Estimated by a model fitted to DFT

| crystal | system | theory | remark | (0/-1) thermodynamic transition level below the conduction band edge [eV] |
|---|---|---|---|---|
| monoclinic HfO2 | Zr(Hf)-Na(i) complex | estimated HSE06 | shallow levels aren't counted | 0.24 |